Values estimated by a neural network for possibly hypothetical materials

Formula & Symmetry & Case & Functional & Surface energy γ [J m⁻²] \\
\hline
rhombohedral C$_2$Ca$_3$O$_6$ (11$\bar{2}$0) & R$\bar{3}$c & - & ML-r2SCAN & 0.72 \\
orthorhombic MoRu$_2$ (100) & Cmcm & - & ML-r2SCAN & 2.70 \\
orthorhombic ordered Hf$_{0.25}$Ti$_{0.75}$C (001) & Cmmm & - & ML-r2SCAN & 1.84 \\
tetragonal AlCsF$_4$H$_2$NaRb (001) & I$\bar{4}$m2 & - & ML-r2SCAN+rVV10 & 0.41 \\
tetragonal Co$_2$P$_2$S (001) & I4/mmm & - & ML-r2SCAN & 0.55 \\
Ca2InRuC2N & F-43m & (111) surface & ML-r2SCAN+rVV10 & 1.01 \\
rhombohedral Al$_7$MnTa$_4$ (01$\bar{1}$2) & R$\bar{3}$m & - & ML-r2SCAN & 2.06 \\
cubic CrNi$_2$Ru (221) & Fm$\bar{3}$m & - & ML-r2SCAN & 2.42 \\
rhombohedral F$_6$GeRa (10$\bar{1}$7) & R$\bar{3}$m & - & ML-r2SCAN & 0.32 \\
monoclinic BiGa$_2$O$_6$Rh (100) & P2$_1$/m & - & ML-r2SCAN & 0.52 \\
ZrSnBi & P4/nmm & (001) surface & ML-r2SCAN+rVV10 & 0.84 \\
orthorhombic Cl$_2$Cs$_2$PdRb$_2$Te$_2$ (211) & Pbam & - & ML-r2SCAN+rVV10 & 0.39 \\